CdZn3P8 (space group C2) was studied in ML-r2SCAN + SOC, where its k-linear spin-splitting coefficient of the valence band equals 0.1023 eV Å.
Within ML-r2SCAN, tetragonal V2Ru9Zn (space group P4/mmm, No. 123) is found to have an interband contribution to ε_2 at 1 eV of 79.
monoclinic Sr2PdPtF11 (space group C2/c, No. 15) was studied in ML-r2SCAN shifted to the HSE06 gap, where its reciprocal dispersive power equals 14.8.
Within ML-r2SCAN+rVV10 with HSE06 band edges, the point defect Re_W in hexagonal WS2 (space group P63/mmc, No. 194) (growth conditions giving the lowest defect formation energy) (remark: further charges may be stable) is found to have a charge-state +1 formation energy (E_F at the VB maximum) of 0.05 eV.